# A fitted model's guesses for known or invented materials (not calculations)

W$_2$CrAs$_2$S$_4$ in Pc, no. 7, 300 K by ML-r2SCAN+rVV10 -> median group velocity of heat-carrying phonons 2.88 km s⁻¹